Estimated by a model fitted to DFT

ML-estimated HSE06 gives Sc at a site normally held by Si as a nearest neighbour of Mg occupying one C site in 4H-SiC (remark: shallow levels aren't counted) a transition level above valence band (+2/+1) of 0.52 eV.
estimated HSE06 predicts that Mg on Zr's site next to interstitial C in monoclinic ZrO2 [P21/c] (remark: shallow levels aren't counted) has a ε(-1/-2) − E_V of 3.7 eV.
estimated HSE06 predicts that the Cl_N-Cr_i complex in wurtzite AlN has a binding energy of the neutral pair of 1.1 eV.
ML-predicted HSE06 gives a manganese interstitial beside a V_Si vacancy in silicon an association energy for v_Si(-1) + Mn_i(0) → v_Si–Mn_i(-1) of 2.93 eV.
ML-predicted r2SCAN predicts that Te atom at an interstitial site with charge +1 in GeO2 (α-quartz) has a migration barrier of 0.73 eV.
ML-estimated HSE06 gives the C_O substitutional defect with the Si_Y substitutional defect as its nearest neighbour in bixbyite Y2O3 (remark: shallow levels aren't counted) a transition level above valence band (-1/-3) of 5.32 eV.
surrogate HSE06 gives a nearest-neighbor pair of a Mn interstitial and interstitial C in h-BN (remark: shallow levels aren't counted) a transition level above valence band (0/-1) of 3.97 eV.
ML-estimated HSE06 gives N occupying one Te site as a nearest neighbour of a single Ag atom replacing Zn in sphalerite ZnTe a defect-pair binding energy for Ag_Zn(-1) + N_Te(-1) → Ag_Zn–N_Te(-2) of -0.11 eV.
ML-estimated HSE06 predicts that substitutional La on the Al sublattice next to an extra, interstitial F atom in alpha-Al2O3 (remark: shallow levels aren't counted) has a ε(+1/0) − E_V of 1.14 eV.
ML-predicted HSE06 gives As on N's site next to interstitial F in wurtzite GaN (remark: shallow levels aren't counted) a (+3/+2) level measured from the valence band maximum of 0.26 eV.
ML-HSE06 predicts that S substituting for N in the first coordination shell of the Zn-on-Si substitution in β-Si3N4 (remark: shallow levels aren't counted) has a thermodynamic charge transition level (-1/-3) from the valence band of 5.71 eV.
ML-estimated HSE06 predicts that the Zn_Hf-H_i pair in Hf0.5Zr0.5O2 in hafnia's polar orthorhombic form, with Hf and Zr in alternate (001) planes (remark: shallow levels aren't counted) has a E(+2/+1) − E_VBM of 0.41 eV.
ML-estimated r2SCAN predicts that W substituting Ni and migrating via a Ni vacancy in fluorite-type NiSi2 has a rate-limiting migration barrier of 3.11 eV.
ML-predicted HSE06 gives substitutional Cu on the In sublattice paired with a V_In vacancy in bixbyite In2O3 a binding energy (attraction positive) for Cu_In(0) + v_In(+1) → Cu_In–v_In(+1) of 1.38 eV.
ML-predicted HSE06 predicts that the +1 state of interstitial B in cuprite Cu2O has a migration energy of 0.99 eV.
surrogate HSE06 predicts that a Zr_Sr substitution beside Ca substituting for Ti in tetragonal SrTiO3 [I4/mcm] has a binding energy (positive if they attract) (between neutral defects) of 5.31 eV.
ML-predicted HSE06 gives the Sc_Be-Zr_Be pair in wurtzite BeO a binding energy at E_F = the conduction band's bottom of 1.35 eV.
surrogate HSE06 gives a nearest-neighbor pair of a C_i interstitial and an aluminum atom occupying a lanthanum site in hexagonal La2O3 (remark: shallow levels aren't counted) a transition level above valence band (+4/+2) of 2.84 eV.
estimated HSE06 predicts that interstitial Na next to interstitial O in zinc-blende ZnSe has a reaction energy gain for Na_i(+1) + O_i(0) → Na_i–O_i(+1) of 0.28 eV.
ML-estimated HSE06 gives the 1NN complex of C occupying one F site with Cd on the Ca sublattice in α-CaF2 a binding energy (positive if they attract) (Fermi level at mid-gap) of 1.36 eV.
ML-estimated HSE06 gives an empty Ga lattice site paired with a single Re atom replacing Ga at nearest-neighbour distance in zinc-blende GaAs (remark: shallow levels aren't counted) a 0/-1 charge-state transition energy above the VBM of 0.23 eV.
surrogate HSE06 gives a complex of an Al_Zn substitution and a C atom occupying a Zn site in wurtzite ZnO [P63mc] (remark: shallow levels aren't counted) a +3/+1 thermodynamic level below the CBM of 0.71 eV.
ML-estimated HSE06 predicts that Ge occupying one Si site paired with Be at a site normally held by Si at nearest-neighbour distance in α-quartz SiO2 has a charge-conserving binding energy for Be_Si(0) + Ge_Si(0) → Be_Si–Ge_Si(0) of 0.27 eV.
ML-estimated HSE06 gives a Cd_Hf substitution next to Ti replacing a Hf atom in monoclinic HfO2 a binding energy (Fermi level at the conduction band's bottom) of -0.66 eV.
ML-predicted HSE06 predicts that C in interstitial configuration, q = -2 in Y3Al5O12 (garnet) has a migration barrier of 1.62 eV.
ML-estimated HSE06 gives interstitial W diffusion in LiTaO3 [R3c] (rhombohedral, charge +4) a hopping barrier for long-range diffusion of 3 eV.
ML-HSE06 gives the -2 state of the interstitial Ge atom in bixbyite Sc2O3 a rate-limiting migration barrier of 1.46 eV.
ML-predicted HSE06 predicts that the Ca_Ti-Co_i complex in rutile TiO2 (remark: shallow levels aren't counted) has a transition level below conduction band (+1/0) of 2.34 eV.
surrogate hybrid DFT (HSE06) gives As on Ge's site next to interstitial vanadium (V, which isn't a vacancy) in diamond-cubic Ge [Fd-3m] a pairing energy for Fermi energy at the valence band edge (energy cost of separating the pair) of -0.41 eV.
estimated HSE06 gives F substituting for O immediately neighbouring a single Ga atom replacing O in rhombohedral LaAlO3 an energy lowering upon pairing, F_O(+1) + Ga_O(+1) → F_O–Ga_O(+2) of 0.23 eV.
ML-estimated hybrid DFT (HSE06) predicts that a defect pair of a vanadium interstitial defect and Ti replacing W in 2H-tungsten diselenide (remark: shallow levels aren't counted) has a transition level above valence band (+1/0) of 0.16 eV.
ML-predicted r2SCAN predicts that Be_i(+2) in ZnS (zinc-blende) has a hopping barrier for long-range diffusion of 0.78 eV.